Calculated results with some random noise added

Q: What does approximate HSE06 give for a vacant Hf site with a single H interstitial as its nearest neighbour in polar orthorhombic HfO2 (space group Pca21) (remark: v_Hf–H_i(-5) may not be converged; v_Hf(-4) may not be converged; v_Hf can rearrange into a lower defect)?
A: The binding energy (positive if they attract) (v_Hf(-4) + H_i(-1) → v_Hf–H_i(-5)) is 0.08 eV.

Task: estimate the approximate HSE06 result for a complex of F in place of one O atom and Li substituting for Be in wurtzite BeO (space group P63mc).
Answer: position of the +1/0 level above the VBM -0.08 eV

Q: What does approximate HSE06 give for a complex of a C_N substitution and germanium replacing a gallium atom in wurtzite GaN?
A: The complex binding energy for total charge +1 is 0.08 eV.

Q: What does approximate HSE06 give for N on O's site next to a vacancy of O in sapphire (Al2O3)?
A: The transition level above valence band (+2/+1) is 1.98 eV.

Q: What does approximate HSE06 give for the C vacancy in 4H-SiC?
A: The ε(+2/+1) above the valence band maximum is 1.2 eV.

Q: What does approximate HSE06 give for the V_B-H_i pair in zinc-blende BAs (remark: at or just beyond a band edge in HSE06)?
A: The charge transition level (+1/0) below the conduction band minimum is 2.17 eV.

Q: What does approximate HSE06 give for Sc on Al's site next to Sc on Al's site in wurtzite AlN?
A: The binding energy evaluated at the conduction band's bottom is 0.26 eV.

Q: What does approximate HSE06 give for the O vacancy paired with the O vacancy in monoclinic ZrO2?
A: The binding energy (positive if they attract) (v_O(-1) + v_O(0) → v_O–v_O(-1)) is 0.33 eV.

Task: estimate the approximate HSE06 result for N on O's site next to Si on Sc's site in cubic Sc2O3.
Answer: reaction energy gain for N_O(+4) + Si_Sc(+1) → N_O–Si_Sc(+5) 0.18 eV

Q: What does approximate HSE06 give for a complex of the Si vacancy and a single C atom replacing Si at nearest-neighbour separation in beta-Si3N4 (space group P63/m) (remark: C_Si–v_Si(+1) can rearrange into a lower defect; the host may rearrange around C_Si–v_Si(+1); C_Si–v_Si can rearrange into a lower defect)?
A: The +1/0 level, VBM-referenced is 0.98 eV.

Q: What does approximate r2SCAN give for Ag on Co moving with a neighbouring V_Co in CoSi2 (space group Fm-3m) (fluorite-type)?
A: The migration barrier (in all three dimensions) is 2.48 eV.

Q: What does approximate HSE06 give for the nearest-neighbour pair of the Be-on-B substitution and O at a site normally held by N in zinc-blende BN?
A: The binding energy (positive if they attract) (between neutral defects) is 6.86 eV.

Q: What does approximate r2SCAN give for He atom at an interstitial site in Ir (space group Fm-3m) (fcc)?
A: The diffusion barrier (in all three dimensions) is 0.42 eV.

Q: What does approximate r2SCAN give for the B_Ga-V_Ga pair, q = -3 in GaSb (space group F-43m) (zinc-blende)?
A: The migration barrier (in all three dimensions) is 2.46 eV.

Q: What does approximate HSE06 give for a complex of the P-on-Si substitution and a single P atom replacing Si at nearest-neighbour separation in zircon, ZrSiO4?
A: The binding energy (positive if they attract) (Fermi level at the valence band's top) is 0 eV.

Q: What does approximate r2SCAN give for Mn_i, q = +2 in zinc-blende AlAs (unpaired electrons: 5)?
A: The diffusion barrier (in all three dimensions) is 1.1 eV.